single-layer WSi2N4 in contact with molybdenum disilicide (110) was studied in ML-r2SCAN+rVV10 with HSE06 band edges (remark: this method failed a lab check), where its n-type Schottky barrier height equals 0.8 eV.
IrZn4C3 (P-1, No. 2) was studied in ML-r²SCAN, where its G-modulus equals 51 GPa.
Within ML-r²SCAN, amorphous Ge27.2Sr7.3Y6.1O36.2N23.1 (remark: a learned potential made the glass) is found to have an estimated band gap (tail states included) of 2.8 eV.
Within ML-r2SCAN+rVV10, C14H15ClN2OPd (P-1, No. 2) is found to have a ΔH_f of -0.1 eV atom⁻¹.